Calculated results with some random noise added

Migration of the Zr interstitial in 3C-SiC (4+ charge state) was studied in approximate HSE06 (remark: In r2SCAN a form with the displaced host atom further from the guest, or the host further rearranged, lies up to 0.5 eV below the lowest compact form), where its migration barrier (in all three dimensions) equals 2.53 eV. Sb-site Si next to Sb-site Te in GaSb was studied in approximate HSE06, where its binding energy (positive if they attract) (between neutral defects) equals 0.37 eV. C on Al's site next to Ca on Al's site in α-Al2O3 (R-3c) was studied in approximate HSE06, where its transition level above valence band (+1/0) equals 0.96 eV. In-site Mg next to In-site Zr in cubic In2O3 was studied in approximate HSE06, where its transition level above valence band (+1/0) equals 0.74 eV. Zr-site Ga next to Zr-site Y in baddeleyite (ZrO2) was studied in approximate HSE06, where its binding energy (positive if they attract) (Fermi level at mid-gap) equals 0.31 eV. Within approximate HSE06, C on O's site next to Y on Zr's site in HfZrO4 (Pc) (an ordered alloy) (remark: the host may rearrange around C_O–Y_Zr(+3); the host may rearrange around C_O(+4)) is found to have a binding energy (positive if they attract) (C_O(+4) + Y_Zr(-1) → C_O–Y_Zr(+3)) of 0.75 eV. Within approximate HSE06, Al-site Zn next to the N vacancy in AlN is found to have a transition level above valence band (+2/+1) of 1 eV. Within approximate HSE06, O-site C next to the O vacancy in alpha-quartz SiO2 (remark: C_O–v_O(+2) has rearranged away from the named sites; the host may rearrange around C_O–v_O(+2); a lower state of C_O–v_O(+2) may be missing; C_O–v_O(+2) may not be converged; C_O–v_O(+1) has rearranged away from the named sites) is found to have a transition level above valence band (+2/+1) of 1.06 eV. A Mg substitutional next to H in an interstitial position in diamond (C) was studied in approximate HSE06, where its binding energy (positive if they attract) (Mg_C(0) + H_i(+1) → Mg_C–H_i(+1)) equals 3.48 eV. Ga-site Mg next to the N vacancy in GaN was studied in approximate HSE06, where its binding energy (positive if they attract) (Mg_Ga(-1) + v_N(+3) → Mg_Ga–v_N(+2)) equals 1.63 eV. Hf-site Mg next to Hf-site Ta in m-HfO2 was studied in approximate HSE06 (remark: the host may rearrange around Mg_Hf–Ta_Hf(+1)), where its transition level above valence band (+1/-1) equals 1.16 eV. Within approximate HSE06, Ga-site Ge next to Ga-site Zn in β-Ga2O3 is found to have a binding energy (positive if they attract) (Ge_Ga(+1) + Zn_Ga(0) → Ge_Ga–Zn_Ga(+1)) of 0.58 eV. Migration of the K interstitial in AlAs (1+ charge state) was studied in approximate r2SCAN, where its migration barrier (in all three dimensions) equals 0.67 eV. Within approximate HSE06, Zn-site Na next to O-site S in ZnO (remark: a level of Na_Zn may be missing; the host may rearrange around S_O(+2)) is found to have a binding energy (positive if they attract) (Na_Zn(-1) + S_O(+2) → Na_Zn–S_O(+1)) of 1.6 eV. Within approximate HSE06, the Se vacancy next to the Zn vacancy in ZnSe (remark: the host may rearrange around v_Se–v_Zn(+2); the host may rearrange around v_Zn(+1)) is found to have a binding energy (positive if they attract) (Fermi level at the valence band's top) of 0.58 eV. Within approximate HSE06, Sn-site Al next to Sn-site In in rutile SnO2 is found to have a binding energy (positive if they attract) (between neutral defects) of 0.35 eV. Si on Hf's site next to interstitial H in HfSiO4 (I41/amd) was studied in approximate HSE06 (remark: some electrons of Si_Hf–H_i(-3) may be the host's own), where its transition level above valence band (-1/-3) equals 6.73 eV. Migration of the Ge interstitial in fluorite-type CaF2 (2+ charge state) was studied in approximate r2SCAN (remark: r2SCAN's barrier changed by -0.34 eV from the smaller supercell to the larger, so it may not be converged in the cell's size), where its migration barrier (in all three dimensions) equals 2.12 eV. Within approximate HSE06, Y-site Ca next to H in an interstitial position in cubic Y2O3 is found to have a transition level above valence band (+1/0) of 0.32 eV. Within approximate HSE06, B-site Be next to B-site Mg in c-BN is found to have a binding energy (positive if they attract) (Fermi level at the valence band's top) of 1.04 eV. Within approximate HSE06, the N–vacancy pair moving on the P sublattice in InP (1+ charge state) is found to have a migration barrier (in all three dimensions) of 2.56 eV. Within approximate HSE06, a Bi substitutional next to a S substitutional in Si is found to have a transition level above valence band (+1/0) of 1.03 eV. Sc-site Zr next to the O vacancy in C-type Sc2O3 was studied in approximate HSE06, where its binding energy (positive if they attract) (Zr_Sc(+1) + v_O(+2) → Zr_Sc–v_O(+3)) equals -0.87 eV. Within approximate r2SCAN, Sr migration by the vacancy mechanism in GeO2 (P42/mnm) (rutile, on Ge's site, paired with a vacancy of Ge, charge -6) (remark: The guest and the vacancy have formal charges of one sign, so they may repel, and be kept together only by the definition) is found to have a migration barrier (along [1 1 0]) of 2.26 eV. Ga-site Cu next to Li in an interstitial position in GaAs was studied in approximate HSE06, where its binding energy (positive if they attract) (Fermi level at the conduction band's bottom) equals 0.61 eV. The Ga vacancy next to the P vacancy in GaP was studied in approximate HSE06, where its transition level above valence band (-2/-3) equals 2.31 eV. Migration of the Ru interstitial in wurtzite BeO (2+ charge state) was studied in approximate HSE06, where its migration barrier (in all three dimensions) equals 3.17 eV. Within approximate HSE06, La-site Si in A-La2O3 is found to have a transition level above valence band (+1/-1) of 4.52 eV. Zr-site La next to H in an interstitial position in zircon (ZrSiO4) was studied in approximate HSE06, where its binding energy (positive if they attract) (La_Zr(-1) + H_i(-1) → La_Zr–H_i(-2)) equals 0.06 eV. Ti-site Mg next to Ti-site Nb in antiferrodistortive TiSrO3 was studied in approximate HSE06 (remark: sensitive to the host's soft mode; the perfect host can distort, which the reference lacks; the host may rearrange around Mg_Ti–Nb_Ti(+1)), where its transition level below conduction band (+1/-1) equals 3.29 eV. Mg-site Li next to Mg-site Na in MgO was studied in approximate HSE06, where its binding energy (positive if they attract) (Fermi level at the conduction band's bottom) equals -0.52 eV.